Surrogate-model predictions

AuZn (100) (Pm-3m)/NiSb2 (101) (Pnnm) junction by ML-estimated r²SCAN+rVV10 → ideal work of separation 1.82 J m⁻²
LuIr2 (110) (Fd-3m)/SbI3 (01-12) (R-3) junction by ML-estimated r²SCAN+rVV10 (remark: this method failed a lab check: work of separation) → ideal work of separation 2.12 J m⁻²
InGaO3 (11-20) (P63/mmc)/Cu3TaTe4 (100) (P-43m) junction by ML-estimated r²SCAN+rVV10 → ideal work of separation 0.81 J m⁻²
Sc3InN (100) (Pm-3m)/SrAu2O4 (112) (I41/a) junction by ML-estimated r²SCAN+rVV10 (remark: this method failed a lab check: work of separation) → ideal work of separation 6.12 J m⁻²
BaTiO3 (100) (Amm2)/AlAs (100) (F-43m) junction by ML-estimated r²SCAN+rVV10 → ideal work of separation 1.82 J m⁻²
RuAl (111) (Pm-3m)/RbAlF4 (001) (P4/mbm) junction by ML-estimated r²SCAN+rVV10 (remark: this method failed a lab check: work of separation) → ideal work of separation 0.28 J m⁻²
Tc (10-11) (P63/mmc)/MgCN2 (11-20) (R-3m) junction by ML-estimated r²SCAN+rVV10 (remark: this method failed a lab check: work of separation) → ideal work of separation 1.34 J m⁻²
Im-3m Ta(110) on Pm-3m AuZn(100) by ML-estimated r²SCAN+rVV10 → ideal work of separation 3.62 J m⁻²